Formula, Symmetry, Method, Result
Tl6Ti2O6S, R-3, ML-r²SCAN+rVV10, hole mass 1.16 m_e
CoC₄N₁₀H₁₀Br₂, P1̄, ML-r²SCAN+rVV10, hole mass 13.0 m_e
K₃InAg₇P₃S₁₄, P6̄m2, ML-r2SCAN meta-GGA, hole mass 1.13 m_e
CrZr₇O₁₆, P1, ML-r2SCAN meta-GGA, hole mass 10.1 m_e
NaCHN₄·H₂O, Pmma, "ML-r²SCAN+rVV10, averaged at 300 K", mean hole mass 4.5 mₑ
Pd₇PbSe₇SBr₁₆, P1̄, ML-r²SCAN+rVV10, hole mass 3.3 m_e
Cs₃SrCd₂F₉, P3̄m1, "ML-HSE06 with spin-orbit coupling where it matters, averaged at 300 K, over all directions", mean hole mass in HSE06 1.78 mₑ
InMnTeS, P3m1, ML-r²SCAN+rVV10, hole mass 0.86 m_e
KClF₂, R3̄m, ML-r2SCAN meta-GGA, hole mass 4.7 m_e
Mg₂GaAsN₄, Pmn2₁, ML-r2SCAN meta-GGA, hole mass 1.76 m_e
BaMn₂O₄, P2₁/m, ML-r²SCAN+U, hole mass 3.14 m_e
Ba₂YScO₅, P2₁/c, ML-r²SCAN+U, hole mass 4.4 m_e